{"compound": "junction between InxAl1−xAs (x = 0.875) and Al0.625Ga0.375P0.3125Sb0.6875 on InAs(110)", "method": "ML-HSE06 with spin–orbit coupling", "remark": "this method failed a lab check", "hole barrier from the first layer into the second [eV]": -0.31}